compound  space group  functional  result
Fm3̄m LiBr (100)/Pbca ZnAs (010) stack  -  ML-r2SCAN+rVV10  minimum distance across the interface d_min 2.64 angstrom
SrCa₂Au₂  P2₁/m  ML-r2SCAN meta-GGA  DOS(E_F) 0.606 per eV per atom
Zn₅Ag₂Sc₂  P1̄  ML-r2SCAN meta-GGA  reflectance at 450 nm 51.0 %
Ba₉Ge₃N₂  Cm  ML-r2SCAN meta-GGA  single-crystal elastic constant C33 43 GPa
Cu2HgSiSe2S2  C2  ML-r2SCAN shifted to the HSE06 gap  optical absorption edge at 1 μm⁻¹ (direct transitions only) 1.29 eV
La₄In₂S  C2/m  ML-r2SCAN meta-GGA  bulk-to-shear modulus ratio 2.26
Tb₄TiAl₁₅  R3̄m  ML-r2SCAN meta-GGA  unscreened plasma energy of the conduction electrons 3.67 eV
RbK4NiAs2  P63/mmc  ML-r2SCAN+rVV10  electron eff. mass (ab plane) 1.86 m_0